Estimates, from a fitted model

For each compound: ML-estimated highest phonon frequency [cm-1]; ML-estimated formation enthalpy [eV/atom]; ML-estimated thermal conductivity λ [W/(m K)]; ML-estimated isotropic shear modulus [gigapascals]
DyH<sub>3</sub>, 1501 -0.63 6.5 55
K<sub>2</sub>MoF<sub>6</sub>, 615 -2.9 2.11 14.6
PtBr<sub>4</sub>, 250 -0.36 1.39 8.5
In<sub>0.54</sub>Ga<sub>0.46</sub>As, 253 -0.33 9.5 34.8
Zr<sub>0.6</sub>Sc<sub>0.4</sub>O<sub>1.9091</sub>, 782 -3.8 3.37 96
Ga<sub>3</sub>Fe<sub>5</sub>O<sub>12</sub>, 723 -1.9 8.4 75
CaGe<sub>2</sub>(BO<sub>4</sub>)<sub>2</sub>, 1123 -2.5 3.71 58
Cs4 P2 Zn1, 390 -0.52 0.70 6.4
AgBi<sub>5</sub>S<sub>8</sub>, 284 -0.32 0.96 18.3
La2MnO4, 598 -3.3 2.63 57
MgO<sub>2</sub>, 889 -2.1 14.5 93
B<sub>4</sub>Eu<sub>3</sub>La<sub>2</sub>O<sub>12</sub>, 1199 -3.3 3.08 47.2
Y<sub>2</sub>MnSrS<sub>6</sub>, 390 -1.9 1.14 32.2
NaScV2O7, 978 -2.7 2.74 31.8
La<sub>2</sub>Mn<sub>0.99</sub>Zn<sub>0.01</sub>NiO<sub>6</sub>Pb<sub>0.1</sub>, 660 -2.8 2.80 67
TaBr<sub>2</sub>O, 634 -1.8 2.47 25.4